Machine-learning estimates, not calculations

monoclinic HfO2 in P21/c, first-neighbour pair formed by a single Cu interstitial and N at an interstitial site by ML-HSE06 -> energy lowering upon pairing, Cu_i(+1) + N_i(-3) → Cu_i–N_i(-2) 1.44 eV